However they are worded, all statements below give machine-learned estimates of the named method's results, not calculations or measurements. Some random noise has been added.

The short answer is that the ML-predicted DFT (r2SCAN) interfacial work of separation (both surfaces relaxed, impurity retained by the one that binds it more strongly) for Cu (111) on FeSi-structured RhSi (001) with F at an areal density of 11.5 nm^-2 where the two meet (remark: not checked against measurements) is 0.3 J/m2.
In this work, the work of adhesion (energy per area to part the interface into relaxed surfaces, leaving the impurity where the energy is lower) for the Pd (001)/rock salt-structured CaO (001) junction incorporating an amount of B equivalent to 0.25 ML (remark: not checked against measurements) at the ML-predicted DFT (r2SCAN) level is about 1.24 J/m2.
Checked the ML-predicted DFT (r2SCAN) dopant segregation energy (positive if the dopant prefers the semiconductor interior to every interface site) for the Na_i defect at the buried interface of Ca₂N-covered Si (111) (remark: an idealized interface) and got -0.9 eV.
For reference, the ML-predicted DFT (r2SCAN) interface segregation energy (referenced to the dopant inside the semiconductor, negative if the best interface site attracts it) for one W atom in an interstitial position at the junction of IrSi and Si (110) (remark: an idealized interface) is -1.7 eV.
At the ML-predicted DFT (r2SCAN) level, the energy of segregation (dopant at the optimal interface site minus dopant in the semiconductor) for an interface between Pd₂Ge and Ge (111) containing the Mg_Ge substitutional defect (remark: an idealized interface) is about -1.7 eV.
In this work, the binding energy (positive if they attract) (between neutral defects) for Ta on Al's site next to interstitial N in α-Al2O3 (R-3c) at the ML-predicted hybrid DFT (HSE06) level is about 6.5 eV.
